Neural-network predictions for materials that may not exist (not calculations).

ML-r²SCAN gives tetragonal ZnRb3Cl5 (P4/mbm, tetragonal) a minimum lattice contribution to the thermal conductivity of 0.399 W/mK.

ML-r²SCAN predicts that Sr3Ga2As4 (Pnnm) has a phonon contribution to the Helmholtz free energy (T = 100 K) of 19.9 meV atom⁻¹.

ML-r2SCAN+rVV10 predicts that monoclinic C7H13BF3N (P21/m, monoclinic) has an energy spacing of the two uppermost valence bands of 0.001 eV.

ML-r2SCAN+U gives triclinic GaCoF6 (P-1, triclinic) a Curie-Weiss temperature θCW of -40 K.

ML-r2SCAN+U predicts that NiRuSO6 (P42nm) (at 300 K) has an upper cut-off frequency enclosing 50% of the integrated spectral thermal conductivity κ(ω) of 89.7 cm⁻¹.

ML-r²SCAN gives tetragonal AuRu2Mg2Sc5 (P4/mbm, tetragonal) a total DOS at the Fermi energy of 0.69 per eV per atom.

ML-r²SCAN gives tetragonal NiCuAl3Sc3 (P4/mmm, tetragonal) a ρλ product along the best axis of 13.0 ×10⁻¹⁶ Ω m².

ML-r2SCAN shifted to the HSE06 gap predicts that monoclinic BiCuCs2O4 (P21/m, monoclinic) has a direct absorption onset at α = 10 μm⁻¹ of 2.58 eV.

ML-r²SCAN predicts that monoclinic lanthanum stannate (La2Sn2O7) (P21, monoclinic) (at 300 K) has a CV of 2.34 MJ/(m³ K).

ML-r2SCAN+U predicts that CoPd2VO6 (Cmmm) has a maximum local moment m_max of 2.68 Bohr magnetons.

ML-r2SCAN+rVV10 gives orthorhombic potassium hexachlororhenate (K2ReCl6) (C222, orthorhombic) a magnetic transition temperature from mean-field theory (MFT) of 35 K.

ML-r2SCAN+rVV10 predicts that monoclinic Zn2Ca3Sb2As2 (C2/m, monoclinic) has a predicted electronic band gap Eg with SOC included of 0.00 eV.

ML-r2SCAN+rVV10 gives tetragonal BiPr2Te (I41/amd, tetragonal) a reflectivity for light of wavelength 633 nm of 30.5 %.

ML-r²SCAN predicts that orthorhombic GaSr3N3 (Cmcm, orthorhombic) has a phonon contribution to the Helmholtz free energy (T = 600 K) of -109 meV atom⁻¹.

ML-r2SCAN + SOC gives YSeBr (Pmmn) a spin splitting ΔCB of 0.0 meV.

ML-r²SCAN predicts that rhombohedral MoCaBa3O6 (R-3c, rhombohedral) has an electron effective mass along c of 2.56 mₑ.

ML-r²SCAN gives orthorhombic Ni2Fe6Ga4Sc3Mg3 (Cmm2, orthorhombic) a σ_abs/V for a small spherical nanoparticle in water at λ = 700–1350 nm of 4.99 μm²/μm³.

ML-r²SCAN gives tetragonal Pt6RhGe (P4/mmm, tetragonal) a transverse elastic wave velocity vt of 1.72 km/s.

ML-r2SCAN+U and HSE06 gives cubic UCdF6 (Fm-3m, cubic) a wavenumber ν̃ of the most intense IR line of 459 cm⁻¹.

ML-r2SCAN+rVV10 predicts that monoclinic RuMnS2 (C2/m, monoclinic) has a wavelength of the reflectance dip of 525 nm.

ML-HSE06 predicts that monoclinic Pu2TiSr3O9 (C2, monoclinic) has an optical polarizability of 28.5 Å³ per formula unit.

ML-r²SCAN gives Mg6BeFe3Mo4O22 (Cmcm) a band strength A of the most intense IR absorption of 2888 km/mol.

ML-r²SCAN gives tetragonal CoNbTi2 (P4/mmm, tetragonal) a spin polarisation at the Fermi level of 13 %.

ML-r²SCAN gives a neutral Ag vacancy in SrAgSeF (P4/nmm) (Ag-rich) a formation energy before relaxation of 0.97 eV.